Surrogate-model predictions

Calculations on Sr₄As₂O(001) covered by Zr₃Ge(100) with surrogate r2SCAN+rVV10 (remark: this method failed a lab check: work of separation) yield a W_sep of 1.4 J m⁻².
With surrogate r2SCAN+rVV10, we obtain for cubic ZnS(111)A covered by Hf₃Ge₂(110) (remark: this method failed a lab check: work of separation) a W_sep of 2.12 J m⁻².
Calculations on Sn(100) on top of Na₂O(110) with surrogate r2SCAN+rVV10 (remark: this method failed a lab check: a work of adhesion's change between two substrates) yield a W_sep of 0.96 J m⁻².
With surrogate r2SCAN+rVV10, we obtain for Pm-3m Ni3Si(110) on Pm-3m PrHg(110) a W_sep of 3.24 J m⁻².
With surrogate r2SCAN+rVV10, we obtain for Sr₂Si(100) covered by rhombohedral Ga₂O₃(101̄1) a W_sep of 2.32 J m⁻².
Calculations on NiSb₂(010) covered by LaMg₂(111) with surrogate r2SCAN+rVV10 yield a W_sep of 2.43 J m⁻².
With surrogate r2SCAN+rVV10, we obtain for rhombohedral Al₂O₃(0001) covered by CuAu₃(100) (remark: this method failed a lab check: work of separation) a W_sep of 1.17 J m⁻².
With surrogate r2SCAN+rVV10, we obtain for Ir(111) on top of LaGaO₃(120) (remark: this method failed a lab check: a work of adhesion's change between two substrates) a W_sep of 1.57 J m⁻².
Calculations on Fe(110) on B-ended ScB2(0001) (aluminium diboride structure) with surrogate r2SCAN+rVV10 (remark: this method has passed no lab check, and failed one on pairs that react) yield a W_sep of 5.5 J m⁻².
Calculations on P63/mmc CuS(0001) on P-3m1 ZrSe2(0001) with surrogate r2SCAN+rVV10 (remark: this method failed a lab check: work of separation) yield a W_sep of 0.87 J m⁻².
Calculations on Nb₂C(100) covered by Ti₈C₅(011̄2) with surrogate r2SCAN+rVV10 yield a W_sep of 2.91 J m⁻².
With surrogate r2SCAN+rVV10, we obtain for Tl₂PtCl₆(110) covered by LuPd(100) (remark: this method failed a lab check: work of separation) a W_sep of 2.49 J m⁻².